Machine-learning estimates, not calculations

With ML-HSE06, we obtain for a single Y atom replacing Ga as a nearest neighbour of La at a site normally held by Ga in wurtzite GaN a E_B (neutral) of -0.05 eV.

Calculations on the Sn_Al substitutional defect paired with the Be-on-Al substitution at nearest-neighbour distance in θ-Al2O3 with ML-predicted HSE06 yield a binding energy (positive if they attract) (Fermi level at mid-gap) of 0.68 eV.

With ML-HSE06, we obtain for the nearest-neighbour configuration of Cl on the C sublattice and N substituting for C in 4H-SiC (P63mc) a binding energy (positive if they attract) (Fermi level at the conduction band's bottom) of 0.82 eV.

Calculations on Ti substituting for Al beside a Se atom occupying a N site in wurtzite AlN with surrogate HSE06 (remark: shallow levels aren't counted) yield a transition level above valence band (+2/+1) of 2.66 eV.

With surrogate hybrid DFT (HSE06), we obtain for interstitial H next to interstitial vanadium (V, which isn't a vacancy) in β-Ga2O3 (C2/m) a pairing energy for (H$_{i}$-vanadium$_{i}$)$^{+}$ from H$_{i}^{+}$ + vanadium$_{i}^{0}$ (energy cost of separating the pair) of 0.27 eV.

With ML-predicted HSE06, we obtain for a complex of W on the Hf site and a Li interstitial in baddeleyite-type HfO2 a binding energy (attraction positive) for W_Hf(+1) + Li_i(+1) → W_Hf–Li_i(+2) of -0.05 eV.

Calculations on C on Hf's site next to Si on Hf's site in Hf0.5Zr0.5O2 in hafnia's polar orthorhombic form, with Hf and Zr in alternate (001) planes with ML-predicted HSE06 (remark: shallow levels aren't counted) yield an energy of the +2/+1 transition below the conduction band bottom of 4.78 eV.

With ML-predicted HSE06, we obtain for one Ti atom in place of a host In atom and one Ga atom in place of a host O atom on neighbouring sites in bixbyite In2O3 a charge-conserving binding energy for Ga_O(+5) + Ti_In(+1) → Ga_O–Ti_In(+6) of -0.81 eV.

Calculations on Hf on Si's site next to K on Si's site in α-quartz SiO2 with estimated HSE06 yield a E_B (neutral) of 1.09 eV.